# Output of a DFT surrogate

When the (131) surface plane of CaIn2F6 (space group C2/c, #15) is calculated with ML-r2SCAN meta-GGA, the ionization potential is 6.73 eV.

We ran ML-r2SCAN meta-GGA on the (100) surface of KAcCuO3 (space group C2/m) and found that its ionization potential is 2.37 eV.

We ran ML-HSE06 hybrid DFT on the (100) surface plane of CsKAsP2 (space group Fmmm, #69) (from the bulk band edges) and found that its ionization potential is 2.71 eV.

We ran ML-r2SCAN+rVV10 with HSE06 band edges on Pnnm NiSb2(010) on P3121 GeO2(10-11) (remark: this method failed a lab check) and found that its Schottky barrier to the conduction band is 1.46 eV.

When a dilute Ge impurity in Pa (space group P6_3/mmc, #194) is calculated with ML-r2SCAN meta-GGA, the enthalpy of dissolution of the solute from its elemental form is -0.86 eV.

We ran ML-r2SCAN+rVV10 on Tl3Cu3V2S8 (space group C2) and found that its incompressibility is 28.5 GPa.

We ran ML-r2SCAN+rVV10 on the MnO2 bilayer (remark: this method failed a lab check) and found that its separation energy per unit area is 0.371 J/m2.

When the (122) surface plane of BaSiO3 (space group P-1, #2) (from the bulk band edges) is calculated with ML-r2SCAN meta-GGA, the ionization potential is 5.82 eV.